Surrogate-model predictions

At the estimated hybrid DFT (HSE06) level, a pair made of P substituting for Ga and C substituting for Ga in gallium nitride (remark: shallow levels aren't counted) shows a (3+/1+) thermodynamic transition level above the valence band edge of 2.26 eV.
According to ML-estimated hybrid DFT (HSE06), a pair made of Sr substituting for Zr and Ba substituting for Zr in monoclinic zirconium dioxide in No. 14 has an association energy (EF = Ev + Eg/2, energy cost of separating the pair) of -0.33 eV.
According to ML-estimated hybrid DFT (HSE06), W on In's site next to interstitial Be in InGaZnO4 in P2/m (an ordered alloy) has an association energy (W_In (q = +1) + Beᵢ (q = +2) + e⁻ -> (W_In–Beᵢ) (q = +2), energy cost of separating the pair) of -0.32 eV.
At the ML-estimated hybrid DFT (HSE06) level, a pair made of Te substituting for O and Fe substituting for In in cubic indium(III) oxide (remark: shallow levels aren't counted) shows a (2+/1+) thermodynamic transition level above the valence band edge of 1.39 eV.
According to surrogate hybrid DFT (HSE06), Mn on Hf's site next to interstitial N in monoclinic HfO2 in P21/c (remark: shallow levels aren't counted) has a (2-/3-) thermodynamic transition level above the valence band edge of 3.53 eV.
At the ML-estimated hybrid DFT (HSE06) level, a pair made of Sn substituting for C and Cl substituting for C in 3C-silicon carbide (remark: shallow levels aren't counted) shows a (3+/2+) thermodynamic transition level below the conduction band edge of 0.85 eV.
At the ML-predicted hybrid DFT (HSE06) level, vacancy-mediated P diffusion on the O sublattice in aluminum oxide in No. 167 (corundum, q = +3) shows a migration barrier of 2.31 eV.
According to surrogate hybrid DFT (HSE06), Na on Ge's site next to Si on Ge's site in rutile GeO2 in P42/mnm (remark: shallow levels aren't counted) has a (1+/0) thermodynamic transition level above the valence band edge of 0.52 eV.
At the ML-hybrid DFT (HSE06) level, Br on N's site next to S on N's site in BN in F-43m (remark: shallow levels aren't counted) shows a (1+/0) thermodynamic transition level above the valence band edge of 5.75 eV.
At the ML-predicted hybrid DFT (HSE06) level, a pair made of a vacant W site and Re substituting for W in 2H-tungsten disulfide in No. 194 shows an association energy (Re_W (q = +1) + Va_W (q = -1) -> (Re_W–Va_W) (q = 0), energy cost of separating the pair) of 0.64 eV.
At the ML-DFT (r2SCAN) level, Si migration by the interstitial mechanism in AlAs in F-43m (zinc-blende, charge +4) shows a migration barrier of 2.01 eV.
At the ML-predicted hybrid DFT (HSE06) level, Cu on Hf's site next to a vacancy of Hf in HfZrO4 in Pc (an ordered alloy) shows an association energy (Fermi level at the host's own trapped hole's level, energy cost of separating the pair) of 0.99 eV.
At the estimated hybrid DFT (HSE06) level, Lu on C's site next to Zn on C's site in C in Fd-3m (remark: shallow levels aren't counted) shows a (1+/0) thermodynamic transition level below the conduction band edge of 3.53 eV.
At the ML-hybrid DFT (HSE06) level, a pair made of Mo substituting for Ga and Ag substituting for Ga in gallium antimonide shows an association energy (Ag_Ga (q = -1) + Mo_Ga (q = +1) -> (Ag_Ga–Mo_Ga) (q = 0), energy cost of separating the pair) of 0.31 eV.
At the surrogate hybrid DFT (HSE06) level, a pair made of Nb substituting for Si and Ga substituting for Si in alpha-quartz silica in No. 154 shows an association energy (neutral pair from neutral constituents, energy cost of separating the pair) of 4.38 eV.
At the ML-hybrid DFT (HSE06) level, a pair made of an O interstitial and Sr substituting for Si in zincblende SiGe (ordered mixed crystal) (remark: shallow levels aren't counted) shows a (1-/2-) thermodynamic transition level above the valence band edge of 0.87 eV.
According to ML-estimated hybrid DFT (HSE06), a pair made of a Na interstitial and substitutional S in silicon has an association energy (S_Si (q = +1) + Naᵢ (q = +1) -> (S_Si–Naᵢ) (q = +2), energy cost of separating the pair) of -0.14 eV.
At the estimated hybrid DFT (HSE06) level, a pair made of Zr substituting for Al and Ni substituting for Al in aluminum nitride shows an association energy (Ni_Al (q = -1) + Zr_Al (q = +1) -> (Ni_Al–Zr_Al) (q = 0), energy cost of separating the pair) of 0.62 eV.
At the ML-estimated hybrid DFT (HSE06) level, a pair made of Zn substituting for Si and Ti substituting for Si in beta-silicon nitride shows an association energy (EF = Ev + Eg/2, energy cost of separating the pair) of 0.24 eV.